ML-r2SCAN+rVV10 gives AgNpH6 in C2/m an electron effective mass m* of 2.44 m0. ML-r2SCAN meta-GGA gives In4NiTm in I222 (remark: 4f levels left out) a predicted band gap Eg of 0.00 eV. ML-r2SCAN with HSE06 band edges predicts that the RhBi/InP(100) interface (remark: this method failed a lab check) has a Schottky barrier to the conduction band of 0.40 eV. ML-HSE06 + spin-orbit coupling gives the Si1−xGex (x = 0.9375)/Si1−xGex (x = 0.59375) interface, pseudomorphic on Si(001) (remark: this method failed a lab check) a barrier height for holes going from Si0.0625Ge0.9375 to Si0.40625Ge0.59375 of 0.37 eV. ML-r2SCAN+rVV10 with HSE06 band edges predicts that P63mc AlN(11-20) on Pnma YScO3(110) has a barrier height for holes going from AlN to YScO3 of 1.02 eV. ML-r2SCAN with HSE06 band edges gives interstitial Mg in Rb2MgH4 in Pnma (remark: further charges may be stable) a (+1/0) CTL above the VBM of 3.25 eV. ML-HSE06 hybrid DFT predicts that a C dopant on a Sb site (C(Sb)) in chalcopyrite SnMgSb2 (remark: further charges may be stable) has a (0/−1) CTL above the VBM of 0.00 eV. ML-r2SCAN+rVV10 with HSE06 band edges gives the TiC(100)/single-layer α-In2Se3 (octahedral In down) contact (remark: this method failed a lab check) a Schottky barrier to the conduction band of -0.37 eV.